These calculated values have been blurred a little, so none is exact

## monoclinic hafnium oxide, interstitial Li (Li_i)
approximate DFT-HSE06 results
remark: some electrons of Li_i(-1) may be the host's own
transition level (+/−) above Ev: 6.09 eV